Machine-learning estimates, not calculations

estimated DFT (r2SCAN) run on Al₅Y₃O₁₂ (space group No. 230), diffusion of interstitial C, garnet, q = +4 finished: migration barrier = 1.56 eV